This document contains no calculations or measurements, only machine-learned estimates of what each named method would give. Some random noise has been added.

The ML-estimated HSE06 data give the incremental interstitial binding energy for silicon containing a single Hf interstitial attached to the P3V complex (remark: all defects neutral) as about 2.96 eV.
Property: pair stabilization energy (energy saved by combining two neutral defects into a neutral complex); system: the Co-on-Si substitution and a single Mn atom replacing Si on neighbouring sites in SiGe; ML-estimated HSE06 value: 0.73 eV.
ML-estimated HSE06 puts the pair stabilization energy (energy saved by combining two neutral defects into a neutral complex) for substitutional Be on the Si site paired with the Li_Si substitutional defect at nearest-neighbour distance in SiGe, ordered as zinc blende (the real alloy is random) at about 0.67 eV.
If ML-estimated HSE06 is used for the defect in Si made by adding one B atom in an interstitial position to a complex of one vacancy and one Ga on adjoining lattice sites (remark: all defects neutral), the resulting binding energy of the added interstitial is about 6.4 eV.
Going by ML-estimated HSE06, the binding energy (neutral pair relative to its separate neutral parts, positive if bound) for the nearest-neighbour configuration of the P_Si substitutional defect and substitutional Ca in silicon should be 2.07 eV.
